A machine-learned model estimated all of the following values to approximate the stated functional; they are not calculations or measurements. Some random noise has been added.

The ML-HSE06 functional places the binding energy of the complex for neutral pair from neutral constituents (positive if bound) for a S–Ag defect pair (S_O–Agᵢ) in ferroelectric orthorhombic hafnium oxide at 0.57 eV.
ML-r²SCAN | W(110) on Mo-terminated Mo₂B(001) with Mn at 1/3 monolayer coverage between them (remark: not checked against measurements) | film-substrate work of separation (including relaxation, with the impurity remaining on the surface where it is more stable) | 4.7 J m-2
Q: What is the ML-r²SCAN relaxed film-substrate work of separation for a film of Cr(110) on MgO(110) with a sheet density of 8.0e14 N atoms per cm² at the interface (remark: not checked against measurements)? A: 1.2 J m-2.
What does ML-HSE06 give for the pairing energy (> 0 is attractive) for neutral pair from neutral constituents of a complex of an interstitial H atom and As at the Si position in alpha-quartz silicon dioxide (P3221)? 2.8 eV.
We report the ML-HSE06 incremental interstitial binding energy for interstitial Au bound to a vacant site bordered by three Al in substitutional positions in elemental silicon-I (remark: all defects neutral) as about 4.7 eV.
In ML-HSE06, the pair binding energy (neutral defects, positive means attraction) associated with an O-for-S substitution neighboring a Ca-for-W substitution (OS–CaW) in tungstenite (WS₂) (P6₃/mmc, No. 194) is 1.1 eV.
The bulk-to-interface segregation energy that ML-r²SCAN assigns to As on the Si sublattice at the plane of contact between amorphous B₀.₉Hf₀.₁O₁.₅₅ and Si(001) (remark: an idealized interface; a learned potential made the glass) is about -0.4 eV.
For the interface between Au(111) and corundum-structured Ga₂O₃(11-20) containing Ti at a coverage of 1/4 ML (remark: this method failed a lab check: a work of adhesion's change between two substrates), the relaxed separation work (lower of the values for leaving the impurity on the film or on the substrate) expected from ML-r2SCAN+rVV10 is 1.6 J m-2.
